Estimates for ideal, clean interfaces

{"formula": "orthorhombic RuAl2(001)/rhombohedral KHoS2(10-14)", "xc": "surrogate r2SCAN+rVV10", "interface separation energy [J m⁻²]": 1.1}
{"formula": "Cmcm NbB(010) on C2/m NbAs2(20-1)", "xc": "surrogate r2SCAN+rVV10", "interface separation energy [J m⁻²]": 3.7}